None of the values below was calculated or measured; each is a machine-learned estimate of what the named method would yield. Some random noise has been added.

This section concerns the Y-on-B substitution directly beside the Bi_N substitutional defect in BN (F-43m), whose binding energy (separated minus paired, all defects neutral) in ML-estimated HSE06 is about -0.41 eV.
The ML-estimated r2SCAN result for the work of separation (relaxed separated slabs minus the joined interface, per unit area, with the impurity on its preferred side) of Pb(001) in contact with N-ended Ti3AlN(001) (antiperovskite structure) across an interface containing B at 13.4 atoms per nm² (remark: not checked against measurements) is about 1.41 J/m2.
What does ML-estimated r2SCAN+rVV10 give for the work of separation (relaxed, with the impurity staying on whichever surface gives the lower energy) of Pd(111) on B-type pentoxide-type Ta2O5(100) with N at an areal density of 6.6 nm^-2 where the two meet (remark: this method failed a lab check: a work of adhesion's change between two substrates)? 0.5 J/m².
In the ML-estimated HSE06 description of a pair of adjacent defects in crystalline InGaZnO4, with Ga and Zn ordered in rows comprising a vacancy on the Ga sublattice and La at a site normally held by Ga, the neutral binding energy (referenced to the two isolated neutral defects, positive if pairing is favoured) is 0.69 eV.
Within the ML-estimated HSE06 approximation, the defect-pair binding energy (all species neutral, positive for attraction) for the 1NN complex of a single Br atom replacing As with the Zn interstitial in AlAs takes the value about -0.1 eV.
The best-site segregation energy obtained with ML-estimated r2SCAN for the Cr interstitial placed at the HfRh-on-Si(111) interface (remark: an idealized interface) is -2.17 eV.
In the ML-estimated r2SCAN description of an interstitial Pt atom at the interface that Si(001) forms with Ti2Cu3 (remark: an idealized interface), the interface segregation energy is -3.62 eV.
For a single N atom replacing Ge at the boundary between Ge(001) and a film of Ta (bcc) (remark: an idealized interface), the best-site segregation energy (interface minus semiconductor interior) expected from ML-estimated r2SCAN is -4.8 eV.
The ML-estimated HSE06 number for the defect-pair binding energy of the 1NN complex of O at an interstitial site with Ga on the Zr sublattice in ZrO2 (remark: all defects neutral) is 0.6 eV.
In the ML-estimated r2SCAN description of the Cu3Au(111)/Co-ended CoSi(111) (FeSi structure) junction incorporating H at 7.0 atoms per nm² (remark: not checked against measurements), the relaxed adhesion energy (work per area to split the interface, minimized over which surface keeps the impurity) is 1.7 J/m2.
For a system consisting of Cu(111) bonded to Ga2O3(100) (β-gallia structure) with 0.60 ML of O in between (remark: not checked against measurements), the ML-estimated r2SCAN film-substrate work of separation (including relaxation, with the impurity remaining on the surface where it is more stable) is 0.7 J/m².
Density functional theory with ML-estimated HSE06 puts the trapping energy (energy released when the neutral cluster binds one more neutral interstitial) for an interstitial Fe atom attached to a complex of one vacancy and three Se on adjoining lattice sites in Ge (Fd-3m) at 2.47 eV.
In ML-estimated r2SCAN, the relaxed film-substrate work of separation associated with the interface between Cu(001) and ScB2(10-11) (aluminium diboride structure) containing an amount of S equivalent to 0.38 ML (remark: not checked against measurements) is 1.0 J/m².
For the binding energy (neutral pair relative to its separate neutral parts, positive if bound) of a complex of Mn at an interstitial site and the Hf interstitial at nearest-neighbour separation in GaN (P63mc), ML-estimated HSE06 yields about 1.6 eV.
ML-estimated r2SCAN predicts the interfacial dopant segregation energy for Mg on a host lattice site at the buried interface of amorphous ScTaO4-covered SiGe(001) (remark: an idealized interface; a learned potential made the glass) to be about -1.8 eV.
Going by ML-estimated HSE06, the interstitial-to-cluster binding energy for Ge (Fd-3m) containing interstitial Ni attached to a vacancy decorated with two Te on adjacent substitutional sites (remark: all defects neutral) should be 1.8 eV.
Turning to a complex of a single W interstitial and one Au atom in place of a host Ge atom at nearest-neighbour separation in germanium, the ML-estimated HSE06 pair stabilization energy (energy saved by combining two neutral defects into a neutral complex) amounts to 1.5 eV.
The ML-estimated r2SCAN data give the relaxed interfacial work of separation for the Ir(111)-on-Ta2C(0001) (anti-CdI2 structure) interface carrying P at a dose of 1.7e14 cm^-2 (remark: not checked against measurements) as 4.7 J/m2.
